Estimated by a model fitted to DFT

Compound; Functional; Remark; Work of separation [J/m²]
hexagonal ScB₂(112̄0)/orthorhombic Cu₃Sn(100); ML-estimated r2SCAN+rVV10; -; 3.1
orthorhombic Nb₂B₃(010)/cubic BeTe(110); ML-estimated r2SCAN+rVV10; this method failed a lab check: work of separation; 2.1
cubic Pt(100)/monoclinic NiPS₃(001); ML-estimated r2SCAN+rVV10; this method failed a lab check: work of separation; 1.2
NiAl(110) on SnO2(101) (rutile structure); ML-estimated r2SCAN+rVV10; this method failed a lab check: a work of adhesion's change between two substrates; 2.5
P6/mmm LaZn5(10-10) on R-3m RbSmS2(0001); ML-estimated r2SCAN+rVV10; this method failed a lab check: work of separation; 0.4
rhombohedral MgTiO₃(0001)/cubic HfO₂(110); ML-estimated r2SCAN+rVV10; -; 1.6
cubic Nb(100)/monoclinic TaSe₃(101̄); ML-estimated r2SCAN+rVV10; -; 2.7
tetragonal FePt(001)/hexagonal YCuO₂(112̄0); ML-estimated r2SCAN+rVV10; this method failed a lab check: work of separation; 1.6
P4/mbm Hf3Si2(100) on P63/mmc Ru(10-11); ML-estimated r2SCAN+rVV10; -; 4.8
tetragonal TaMoN(001)/cubic Ni₃Si(100); ML-estimated r2SCAN+rVV10; -; 3.1
Aea2 Si2CN4(100) on P3221 SiO2(10-11); ML-estimated r2SCAN+rVV10; -; 3.2
Cd(0001) on Ni2B(112) (CuAl2 structure); ML-estimated r2SCAN+rVV10; this method has passed no lab check, and failed one on pairs that react; 2.5
P4/mmm TiAl(101) on I4/mmm Gd2BiO2(101); ML-estimated r2SCAN+rVV10; -; 1.8
orthorhombic RuB₂(110)/cubic Co₂FeAl(100); ML-estimated r2SCAN+rVV10; -; 4.3
cubic RuAl(100)/cubic Cu₃TaTe₄(100); ML-estimated r2SCAN+rVV10; this method failed a lab check: work of separation; 2.8
Fm-3m ScSe(100) on P6/mmm YB2(11-20); ML-estimated r2SCAN+rVV10; -; 2.1